Estimates, from a fitted model

Table. ML-estimated fundamental band gap [electronvolts].
CuFe1.8Al0.2O4 = 1.64
Mg2IN = 3.29
VSbO3 = 1.09
Li0.41Cu1.59ZnSnS4 = 1.59
Al0.5LaSnGa0.5O4 = 3.20
TlSn0.06Ge0.94Br3 = 2.59
GaIn0.75Al1.25Sb3 = 0.98
Ga6S7 = 2.63
TmAuSn0.5Ge0.5 = 0.25
GeYInTe4 = 0.67
CsPbI2.7Br0.3 = 1.85
AlTa2CuS6 = 1.06
Ba3As4S9 = 2.47
Dy2CoIrO6 = 0.59
Rb3SbSe4 = 2.13
Mg(SeO3)2 = 4.62